Estimates for ideal, clean interfaces

{"compound": "P-3m1 TiTe2(0001) on Fd-3m Ge(110)", "method": "surrogate r²SCAN+rVV10", "remark": "this method failed a lab check: work of separation", "work of separation per unit area [J m-2]": 0.51}
{"compound": "tetragonal titanium hydride (101) on a cubic lanthanum monotelluride (100) substrate", "method": "surrogate r²SCAN+rVV10", "work of separation per unit area [J m-2]": 1.01}
{"compound": "hexagonal lutetium (10-10) on a cubic gallium arsenide (100) substrate", "method": "surrogate r²SCAN+rVV10", "remark": "this method failed a lab check: work of separation", "work of separation per unit area [J m-2]": 3.21}
{"compound": "Pmmn RuB2(100) on I4/mmm Sr3Ti2O7(001)", "method": "surrogate r²SCAN+rVV10", "remark": "this method failed a lab check: work of separation", "work of separation per unit area [J m-2]": 1.02}
{"compound": "tetragonal NbPd3 (112) on a cubic Nb3Te (110) substrate", "method": "surrogate r²SCAN+rVV10", "work of separation per unit area [J m-2]": 4.4}
{"compound": "Pmn21 TaIrTe4(001) on Fm-3m Au(111)", "method": "surrogate r²SCAN+rVV10", "work of separation per unit area [J m-2]": 0.81}
{"compound": "trigonal lead metaantimonate (11-20) on a tetragonal magnesium hydride (101) substrate", "method": "surrogate r²SCAN+rVV10", "work of separation per unit area [J m-2]": 1.26}
{"compound": "cubic TiIr3 (100) on a rhombohedral strontium nitride iodide (10-11) substrate", "method": "surrogate r²SCAN+rVV10", "remark": "this method failed a lab check: work of separation", "work of separation per unit area [J m-2]": 1.29}
{"compound": "tetragonal Ta4N5 (001) on a cubic silver hexafluoroantimonate (100) substrate", "method": "surrogate r²SCAN+rVV10", "remark": "this method failed a lab check: work of separation", "work of separation per unit area [J m-2]": 2.77}
{"compound": "tungsten (110) (Im-3m) on a hexagonal molybdenum monocarbide (11-20) substrate", "method": "surrogate r²SCAN+rVV10", "work of separation per unit area [J m-2]": 5.26}
{"compound": "rhombohedral PtTe (0001) on a cubic zinc selenide (111)A substrate", "method": "surrogate r²SCAN+rVV10", "remark": "this method failed a lab check: work of separation", "work of separation per unit area [J m-2]": 0.52}
{"compound": "orthorhombic bismuth metasilicate (110) on a rhombohedral strontium cyanamide (01-12) substrate", "method": "surrogate r²SCAN+rVV10", "work of separation per unit area [J m-2]": 1.15}
{"compound": "cubic YbIn (110) on a cubic PrCd (111) substrate", "method": "surrogate r²SCAN+rVV10", "work of separation per unit area [J m-2]": 1.76}
{"compound": "trigonal dititanium oxide (0001) on a tetragonal digallium pentatelluride (101) substrate", "method": "surrogate r²SCAN+rVV10", "remark": "this method failed a lab check: work of separation", "work of separation per unit area [J m-2]": 3.32}
{"compound": "cubic palladium (110) on an orthorhombic Ge2ON2 (100) substrate", "method": "surrogate r²SCAN+rVV10", "remark": "this method failed a lab check: work of separation", "work of separation per unit area [J m-2]": 2.46}
{"compound": "cubic zinc telluride (100) on a tetragonal lead titanate (210) substrate", "method": "surrogate r²SCAN+rVV10", "work of separation per unit area [J m-2]": 0.86}